Surrogate-model predictions

Nb<sub>3</sub>Te (111)/Sb<sub>2</sub>Te<sub>2</sub>Se (0001) by surrogate r²SCAN+rVV10 (remark: this method failed a lab check: work of separation) -> interfacial work of separation 2.3 J/m²
TiAl<sub>3</sub> (101)/Rb<sub>2</sub>O (100) by surrogate r²SCAN+rVV10 (remark: this method failed a lab check: work of separation) -> interfacial work of separation 0.5 J/m²